- a-Hf–Ti–La–O (24.6 at.% Hf, 6.7 at.% Ti, 2.4 at.% La and 66.3 at.% O): ML-r2SCAN meta-GGA (remark: a learned potential made the glass) low-frequency dielectric constant 21